{"formula": "Co7Ti4Si6", "sg": "Im-3m, no. 229", "xc": "ML-r2SCAN meta-GGA", "bulk modulus [GPa]": 205}